Estimated by a model fitted to DFT

| Crystal | Method | Remark | Work of separation [J/m²] |
|---|---|---|---|
| film of NbTe4 (110) [P4/mcc] on Mo (110) [Im-3m] | ML-predicted r2SCAN+rVV10 | - | 2.3 |
| Fm-3m TaN(100) on F-43m YPtSb(100) | ML-predicted r2SCAN+rVV10 | this method failed a lab check: work of separation | 1.34 |
| film of SiO2 (001) [P4_12_12] on Ag2BaGeS4 (001) [I-42m] | ML-predicted r2SCAN+rVV10 | - | 1.43 |
| film of PdSi (011) [Pnma] on Ru (0001) [P6_3/mmc] | ML-predicted r2SCAN+rVV10 | - | 3.68 |
| film of NiSb (0001) [P6_3/mmc] on TbN (100) [Fm-3m] | ML-predicted r2SCAN+rVV10 | this method failed a lab check: work of separation | 2.26 |
| Fm-3m VN(100) on I4/mmm ZrH2(101) | ML-predicted r2SCAN+rVV10 | - | 2.13 |
| film of ZrSi2 (021) [Cmcm] on NbP (001) [I4_1md] | ML-predicted r2SCAN+rVV10 | - | 3.58 |
| film of Nb6C5 (11-1) [C2/m] on LaZn (110) [Pm-3m] | ML-predicted r2SCAN+rVV10 | - | 3.2 |
| film of NiS (10-11) [R3m] on MgV2O6 (001) [C2/m] | ML-predicted r2SCAN+rVV10 | this method failed a lab check: work of separation | 0.59 |
| film of TiAl3 (001) [I4/mmm] on ZrO2 (100) [Pca2_1] | ML-predicted r2SCAN+rVV10 | this method failed a lab check: work of separation | 1.75 |
| Fm-3m La(110) on Fm-3m KBr(110) | ML-predicted r2SCAN+rVV10 | this method failed a lab check: work of separation | 0.51 |
| film of CuPd (110) on anti-rutile-structured Ti2N (110) | ML-predicted r2SCAN+rVV10 | this method has passed no lab check, and failed one on pairs that react | 3.66 |
| Pm-3n Nb3Sn(110) on Pbcm TlF(100) | ML-predicted r2SCAN+rVV10 | this method failed a lab check: work of separation | 1.36 |
| film of Ag2BaS2 (0001) [P-3m1] on LaAsTe (001) [Pnma] | ML-predicted r2SCAN+rVV10 | - | 1.17 |
| Immm V3B4(110) on P4/mcc NbTe4(100) | ML-predicted r2SCAN+rVV10 | - | 1.26 |
| film of TbMg (100) [Pm-3m] on Pd4Se (110) [P-42_1c] | ML-predicted r2SCAN+rVV10 | - | 4.13 |